Estimates, from a fitted model

One useful number: Ag2Se0.03S0.97 has an ML-estimated longitudinal velocity of 3.50 km/s.
One useful number: Ag2Se0.92S0.08 has an ML-estimated longitudinal velocity of 2.85 km/s.